{"compound": "In2V3Ti3", "space_group": "R32", "method": "ML-DFT-r2SCAN", "bulk modulus (K) [GPa]": 105}
{"compound": "Au2Fe4Ga3Ac2Ca", "space_group": "R32", "method": "ML-DFT-r2SCAN", "bulk modulus (K) [GPa]": 71}
{"compound": "Mn2PtTe6", "space_group": "P-31m", "method": "ML-r²SCAN+rVV10", "bulk modulus (K) [GPa]": 34}
{"compound": "Zr4Ge5As", "space_group": "Cmcm", "method": "ML-DFT-r2SCAN", "bulk modulus (K) [GPa]": 121}
{"compound": "AgHC4O4F2", "space_group": "P21", "method": "ML-r²SCAN+rVV10", "bulk modulus (K) [GPa]": 18}
{"compound": "Na2TaNbO6", "space_group": "P4mm", "method": "ML-DFT-r2SCAN", "bulk modulus (K) [GPa]": 123}
{"compound": "CaZn4Ga3", "space_group": "P-421m", "method": "ML-DFT-r2SCAN", "bulk modulus (K) [GPa]": 68}
{"compound": "Nb2Zn9Al3", "space_group": "P-3m1", "method": "ML-DFT-r2SCAN", "bulk modulus (K) [GPa]": 116}
{"compound": "SnYbLi", "space_group": "P63mc", "method": "ML-DFT-r2SCAN", "bulk modulus (K) [GPa]": 42}
{"compound": "In3ScHf2Y2Ba2", "space_group": "I4/mmm", "method": "ML-DFT-r2SCAN", "bulk modulus (K) [GPa]": 38}
{"compound": "Al6In5ScO18", "space_group": "Cm", "method": "ML-r²SCAN+U", "bulk modulus (K) [GPa]": 188}
{"compound": "CoSrSeTe", "space_group": "P3m1", "method": "ML-DFT-r2SCAN", "bulk modulus (K) [GPa]": 42}